Provenance: each value below was estimated by a machine-learned model emulating the named method, and none was calculated or measured. Some random noise has been added.

Entry for one Al atom in an interstitial position at the interface of Si(110) with an overlayer of Re (remark: an idealized interface): estimated r2SCAN segregation energy (minimum dopant energy over interface sites minus its energy within the semiconductor) = about -2.3 eV.
When an interface between V4As3 and Si(111) containing an interstitial vanadium atom (remark: an idealized interface) is treated with estimated r2SCAN, the bulk-to-interface segregation energy is about -1.8 eV.
Turning to Ga substituting for Si placed at the amorphous Tm0.7Al0.3O0.91N0.39-on-SiGe3(001) interface (remark: an idealized interface; a learned potential made the glass), the estimated r2SCAN interfacial segregation energy (energy at the preferred interface site, taking the semiconductor interior as zero) amounts to about -0.3 eV.
The best-site segregation energy for the LaGa2 (relaxed from COD 8101139)/Si(001) heterointerface hosting As on the Si sublattice (remark: an idealized interface), according to estimated r2SCAN, is -1.08 eV.
The short answer is that the estimated r2SCAN segregation energy (dopant energy at the best interface site minus that inside the semiconductor) for the Se_Si substitutional defect at the TaRu (relaxed from COD 1523017)/Si(111) interface (remark: an idealized interface) is -1.8 eV.
The best-site segregation energy (interface minus semiconductor interior) that estimated r2SCAN assigns to a single Hf interstitial at the interface of Bi on Si(001) (remark: an idealized interface) is -0.7 eV.
Our estimated r2SCAN estimate of the segregation energy (negative when the best interface site is more stable than a site inside the semiconductor) for the Ta_i defect at the junction of Y3Si5 (AlB2 type with ordered vacancies) and SiGe(110) (remark: an idealized interface) is -2.0 eV.
Estimated r2SCAN predicts the interfacial segregation energy for one Te atom in place of a host Si atom in the interfacial region of V2B3/Si(001) (remark: an idealized interface) to be -1.8 eV.
Method: estimated r2SCAN; property: best-site segregation energy; structure: substitutional Te sitting between the ZrSi2 film and the Si(110) surface (remark: an idealized interface); value: about -2.7 eV.
In estimated r2SCAN, the dopant segregation energy (positive if the dopant prefers the semiconductor interior to every interface site) associated with an extra Cl atom between lattice sites at the junction of Zr5Ge3 (Mn5Si3 type) and Si(001) (remark: an idealized interface) is -4.2 eV.
The predicted segregation energy (minimum dopant energy over interface sites minus its energy within the semiconductor) for a single N atom replacing Si placed at the AuGa-on-SiGe(110) interface (remark: an idealized interface), using estimated r2SCAN, is -2.1 eV.
The estimated r2SCAN functional places the bulk-to-interface transfer energy (dopant energy at the best interface site minus that in the semiconductor) for the YRh5/Si(110) interface with the C interstitial (remark: an idealized interface) at -2.24 eV.
The estimated r2SCAN number for the dopant segregation energy (positive if the dopant prefers the semiconductor interior to every interface site) of H at an interstitial site placed at the alpha-FeSi2-on-Si(001) interface (remark: an idealized interface) is -1.9 eV.
With exchange and correlation described by estimated r2SCAN, the segregation energy (negative when the best interface site is more stable than a site inside the semiconductor) for Mg on the Si sublattice at the Si(111) face beneath a layer of Gd5Si3 (remark: an idealized interface) is -2.8 eV.
